These calculated values have been blurred a little, so none is exact

formula  space group  system  functional  remark  result
alpha-Al2O3  R-3c  Hf on Al's site next to Hf on Al's site  approximate HSE06  -  binding energy (positive if they attract) (Hf_Al(-1) + Hf_Al(0) → Hf_Al–Hf_Al(-1)) 2.57 eV
monoclinic HfO2  -  complex of Sc substituting for Hf and the N-on-O substitution at nearest-neighbour separation  approximate HSE06  N_O–Sc_Hf(+4) has rearranged away from the named sites; the host may rearrange around N_O(+6); N_O(+6) may not be converged; the host may rearrange around Sc_Hf(+1)  complex binding energy with E_F at the host's own trapped hole's level 1.52 eV
4H-SiC  -  P at a C site paired with interstitial O  approximate HSE06  -  complex binding energy, P_C(+1) + O_i(-2) → P_C–O_i(-1) 1.26 eV